Machine-learning estimates, not calculations

Crystal  Space group  System  Method  Result
SiC  F-43m  O migration by the vacancy mechanism, 3C, on Si's site, paired with a vacancy of Si, charge 0  surrogate HSE06  migration barrier 7.06 eV
monoclinic hafnium oxide  P21/c, no. 14  Cu_Hf-Sn_Hf  ML-HSE06  pair binding energy for Cu_Hf³⁻ + Sn_Hf⁰ -> (Cu_Hf–Sn_Hf)³⁻ (isolated defects minus complex) 0.23 eV
silicon  -  Co_i-Mn_i  ML-estimated HSE06  pair binding energy for neutral defects (isolated defects minus complex) 0.75 eV